Estimates, from a fitted model

For each compound: ML-estimated highest zone-center phonon frequency [cm-1]; ML-estimated hardness [GPa]; ML-estimated elastic modulus [GPa]; ML-estimated formation enthalpy [eV/atom]; ML-estimated bulk modulus [GPa]
RbGa0.1Al0.9N4H8 [P4/n], 3362, 2.45, 37, -0.50, 23.8
LiAlTi₀.₃Si₁.₇O₆, 1082, 13.2, 210, -3.13, 129
Cs₂LiCd₀.₉In₀.₁C₆N₆, 2047, 1.49, 14, -0.11, 15.6
DyKTe₂, 151, 1.24, 46, -1.58, 30.0
AgFePb3O8, 614, 4.83, 100, -1.02, 133
Na₀.₉₆K₀.₀₄Cl, 181, 0.185, 35, -2.14, 24.8
CoLaO₅V, 891, 5.5, 110, -2.69, 94
Rb₂Te₀.₀₄Se₀.₉₆Cl₆, 315, 0.82, 20, -1.27, 15.8
Sn₄Ti₃Tm₂, 255, 3.91, 120, -0.59, 88
Mn₃P₂ [C2/m], 414, 6.9, 170, -0.56, 104
AuC₂CsN₂, 2262, 1.61, 18, 0.00, 13.7
Al15Ti5Bi3O37, 905, 10.2, 240, -3.08, 167
K₂NaGa₀.₉₃Cr₀.₀₇F₆, 549, 2.43, 67, -3.09, 49.1
AuNO, 1443, 2.29, 33, 0.25, 30.1
Al₃B₄In₅O₁₈, 1254, 10.5, 220, -2.56, 177
PdSb3O7, 765, 8.3, 130, -1.37, 95